Rough figures, taken from calculations and perturbed at random.

The short answer is that the approximate DFT-HSE06 complex binding energy for v(O)⁰ + v(O)²⁺ -> (v(O)-v(O))²⁺ (energy released on pairing) for an oxygen divacancy (v(O)–v(O)) in InGaZnO₄ (IGZO) (P2/m, alloy in an ordered configuration) is 0.52 eV.
In the approximate DFT-HSE06 description of F on O's site next to a vacancy of Ti in anatase TiO2 (I41/amd) (remark: the host may rearrange around v_Ti(0)), the complex binding energy for E_F = E_v + E_g/2 (energy released on pairing) is about 1.0 eV.
If you need the complex binding energy for B(Si)⁰ + C(N)⁺ -> (B(Si)-C(N))⁺ (energy released on pairing) for the B-C pair (B(Si)–C(N)) in beta-silicon nitride (P6₃/m), approximate PBE0 gives 1.5 eV.
We report the approximate PBE0 complex binding energy for Be(Ga)⁰ + Ca(Ga)⁰ -> (Be(Ga)-Ca(Ga))⁰ (energy released on pairing) for the Be-Ca pair (Be(Ga)–Ca(Ga)) in beta-gallium(III) oxide (C2/m) as about 1.4 eV.
The entry for the F-Ti pair (F(O)–Ti(Zr)) in m-zirconium dioxide records the approximate PBE0 complex binding energy for F(O)⁺ + Ti(Zr)⁻ -> (F(O)-Ti(Zr))⁰ (energy released on pairing) as 0.25 eV.
Entry for As on N's site next to Li on Ga's site in wurtzite GaN (P63mc) (remark: As_N–Li_Ga(+2) can rearrange into a lower defect; As_N–Li_Ga(+2) has rearranged away from the named sites; As_N–Li_Ga can rearrange into a lower defect): approximate DFT-HSE06 complex binding energy for As(N)⁺ + Li(Ga)⁺ -> (As(N)-Li(Ga))²⁺ (energy released on pairing) = about 3.61 eV.
Approximate DFT-HSE06 predicts the complex binding energy for E_F = E_v + E_g/2 (energy released on pairing) for the Sc-Sr pair (Sc(Hf)–Sr(Hf)) in ordered Hf₀.₅Zr₀.₅O₂ (Pc, alloy in an ordered configuration) to be about -0.1 eV.
